Within ML-r2SCAN, the (3 1 1) Zr<sub>5</sub>O<sub>2</sub>N surface (space group #15) is found to have a surface energy of 1.85 J/m².
the (01-12) ordered Ba<sub>0.5</sub>Sr<sub>0.5</sub>Ga<sub>2</sub> surface (space group #164) was studied in ML-r2SCAN, where its surface energy equals 0.69 J/m².
The (0001) surface of Sc6AsP2S3 (space group P31m) was studied in ML-r2SCAN, where its surface energy equals 1.35 J/m².
Within ML-r2SCAN, the (1 1 1) GdPt<sub>2</sub>C<sub>4</sub> surface (space group #136) is found to have a surface energy of 1.02 J/m².
the (0 1 0) PtSi<sub>2</sub>O<sub>2</sub> surface (space group #72) was studied in ML-r2SCAN+rVV10, where its surface energy equals 0.80 J/m².
the (1 1 0) LiAc<sub>2</sub>FeO<sub>6</sub> surface (space group #225) was studied in ML-r2SCAN+U, where its surface energy equals 1.19 J/m².
Within ML-r2SCAN, the (0 0 1) IrSb<sub>2</sub>O<sub>5</sub> surface (space group #59) is found to have a surface energy of 0.17 J/m².
Within ML-r2SCAN, the (0001) ScCo<sub>3</sub> surface (space group #166) is found to have a surface energy of 2.06 J/m².
The (110) surface of Co14Al (space group P42/mnm) was studied in ML-r2SCAN, where its surface energy equals 2.38 J/m².
The (40-1) surface of Pt8Si2Ni (space group C2/m) was studied in ML-r2SCAN, where its surface energy equals 1.72 J/m².
Within ML-r2SCAN, the (10-11) surface of Fe6Sn2B (space group P-62m) is found to have a surface energy of 1.33 J/m².
Within ML-r2SCAN+rVV10, the (0 0 1) AgCd<sub>2</sub>GaTe<sub>4</sub> surface (space group #121) is found to have a surface energy of 0.45 J/m².
the (1 1 -3) ZrGe<sub>2</sub>O<sub>6</sub> surface (space group #1) was studied in ML-r2SCAN, where its surface energy equals 0.98 J/m².
the (1 0 0) ScCuPt<sub>5</sub> surface (space group #123) was studied in ML-r2SCAN, where its surface energy equals 1.97 J/m².
the (0001) SnB<sub>2</sub>Br<sub>2</sub> surface (space group #164) was studied in ML-r2SCAN+D4, where its surface energy equals 0.08 J/m².
Within ML-r2SCAN, the (10-10) MnNbZnIn<sub>2</sub>Fe surface (space group #189) is found to have a surface energy of 1.16 J/m².